Machine-learning estimates, not calculations

monoclinic ZrO2, Sc_Zr–In_Zr complex
functional: ML-estimated HSE06
remark: shallow levels aren't counted
transition level above valence band (0/-2): 1.17 eV

4H-SiC (P63mc, no. 186), Cl_i–C_i complex
functional: ML-HSE06
remark: shallow levels aren't counted
transition level above valence band (0/-1): 2.36 eV

cubic Y2O3, As_Y–Al_Y complex
functional: ML-estimated HSE06
remark: shallow levels aren't counted
transition level above valence band (-2/-3): 5.33 eV

α-quartz GeO2 (P3121, no. 152), Te_O–Cd_Ge complex
functional: ML-predicted HSE06
remark: shallow levels aren't counted
transition level above valence band (-1/-2): 3.95 eV

α-Al2O3 (R-3c), F on O's site next to interstitial Li
functional: ML-predicted HSE06
remark: shallow levels aren't counted
transition level above valence band (+2/0): 6.6 eV

HfO2 (Pca21, no. 29), Hf_i–Mo_Hf complex
functional: ML-estimated HSE06
remark: shallow levels aren't counted
transition level above valence band (+6/+5): 1.85 eV

wurtzite AlN (P63mc), Mn on Al's site next to Y on Al's site
functional: ML-HSE06
remark: shallow levels aren't counted
transition level above valence band (+1/0): 1.33 eV

α-quartz SiO2 (P3221, no. 154), Sb_Si–K_Si complex
functional: ML-predicted HSE06
remark: shallow levels aren't counted
transition level above valence band (-2/-3): 7.13 eV

anatase TiO2 (I41/amd), Li on Ti's site next to interstitial N
functional: surrogate HSE06
remark: shallow levels aren't counted
transition level above valence band (0/-1): 2.1 eV

HfSiO4 (I41/amd), Si on Hf's site next to Zr on Si's site
functional: ML-estimated HSE06
remark: shallow levels aren't counted
transition level above valence band (-1/-2): 5.37 eV

cubic In2O3, Cu_i–Sn_In complex
functional: ML-estimated HSE06
remark: shallow levels aren't counted
transition level above valence band (+3/+2): 1.03 eV

wurtzite GaN, Te_N–Ca_Ga complex
functional: estimated HSE06
remark: shallow levels aren't counted
transition level above valence band (+3/+2): 0.35 eV

diamond cubic Si (Fd-3m), S on Si's site next to interstitial Cr
functional: ML-predicted HSE06
remark: shallow levels aren't counted
transition level above valence band (+1/0): 0.97 eV